Learned estimates of DFT results (not first-principles results).

formula; method; remark; mean coordination of the cations
glassy 81.7HfO2·7.5Ta2O5·10.8ZrO2; ML-r²SCAN+rVV10; a learned potential made the glass; 6.41
amorphous In54Si29Ti17 oxide; ML-r²SCAN+rVV10; a learned potential made the glass; 5.12
glassy 66.3SnO2·18.3Al2O3·15.4SiO2; ML-r²SCAN+rVV10; a learned potential made the glass; 5.28
amorphous Ta40Ti37Hf23 oxide; ML-r²SCAN+rVV10; a learned potential made the glass; 5.81
glassy 75SnO2·12.5In2O3·12.5Na2O; ML-r²SCAN+rVV10; a learned potential made the glass; 5.72
glassy Ge0.42Al0.39P0.19O0.585N0.877; ML-r²SCAN+rVV10; a learned potential made the glass; 4.25
glassy 43.2In2O3·26.3Ga2O3·30.5ZnO; ML-r²SCAN+rVV10; a learned potential made the glass; 5.04
glassy 70.1TiO2·29.9Y2O3; ML-r²SCAN+rVV10; a learned potential made the glass; 6.22